These calculated values have been blurred a little, so none is exact

| Crystal | Symmetry | Case | Method | Result |
|---|---|---|---|---|
| HfO₄Zr | Pc, no. 7 | Sr_Hf-N_O pair, atomically ordered alloy | approximate HSE06 hybrid DFT | transition level above valence band (+1/0) 2.04 eV |
| 4H-CSi | - | vanadium-for-silicon substitution neighboring a fluorine-for-carbon substitution | approximate HSE06 hybrid DFT | binding energy (positive if they attract) (F_C(+1) + vanadium_Si(-1) → F_C–vanadium_Si(0)) 1.31 eV |
| baddeleyite-type HfO₂ | - | Nᵢ-Sn_Hf pair | approximate HSE06 hybrid DFT | transition level above valence band (+3/+2) 1.51 eV |